compound	space group	theory	remark	result
NiZr2O5	P63/mmc	ML-r²SCAN+U	-	estimated min. direct gap 3.0 eV
La2RhPd3Sb4	P-4m2	ML-r2SCAN meta-GGA	-	width of the hyperbolic frequency range 0.00 eV
Mn3IrBe	P4mm	ML-r2SCAN meta-GGA	-	universal elastic anisotropy (AU) 1.7
YRhB4	Pbam	ML-r2SCAN meta-GGA	probably metallic, and in good metals electrons carry most of the heat	minimum lattice thermal conductivity 2.2 W/m-K
ZnBeGeSiN4	I-4	ML-r2SCAN meta-GGA	-	refraction index 2.2
GaPSe2O2	P-1	ML-r²SCAN and r²SCAN+rVV10	-	ionic permittivity 2.4
SrZr2AlGeAu2	P1	ML-r2SCAN meta-GGA	-	imaginary part of the interband dielectric function at 0.75 eV 27
Ag6Ge10Pd5Pt6	P-1	ML-r2SCAN meta-GGA	-	imaginary part of the interband dielectric function at 0.75 eV 57
Tm2SnPt7Rh6	P-43m	ML-r2SCAN meta-GGA	probably metallic, and in good metals electrons carry most of the heat	minimum lattice thermal conductivity 0.82 W/m-K
Ca3AuGa3	P63/mmc	ML-r2SCAN meta-GGA	-	C_abs/V of a small sphere in water (700–1350 nm) 5.5 μm²/μm³
CaVSiWO7	P-1	ML-r2SCAN meta-GGA	-	hydrostatic pressure coefficient of the energy gap -11 meV/GPa
CaScPt2Zn2	P-3m1	ML-r2SCAN meta-GGA	-	ρλ along the worst axis 19 ×10⁻¹⁶ Ω m²
La3PaO7	Cmcm	ML-GW (G0W0 from r²SCAN)	-	estimated fundamental gap including spin–orbit effects 5.5 eV
Pd5Al3N	P63/mcm	ML-r2SCAN meta-GGA	-	imaginary part of the interband dielectric function at 0.75 eV 46
KLi3Sn2F12	R-3	ML-r2SCAN meta-GGA	-	cohesive energy 4.2 eV per atom
VPtPd	Cmcm	ML-r2SCAN meta-GGA	-	cohesive energy 5.3 eV per atom